# Neural-network predictions (not first-principles results)

V₁₆GaAs₄PtC₄ (P6₃/mmc, no. 194) by ML-DFT-r2SCAN => bulk resistivity at room temperature 123 micro-ohm cm
Au2Ga3Al (P-4m2) by ML-PBEsol+SOC => bulk resistivity at room temperature 10.0 micro-ohm cm
CsCrN2 (Fd-3m) by ML-DFT-PBEsol => bulk resistivity at room temperature 44.7 micro-ohm cm
Hf₂Sc₂Mn₈Si₄B₃ (I4/mmm, no. 139) by ML-DFT-r2SCAN => bulk resistivity at room temperature 94 micro-ohm cm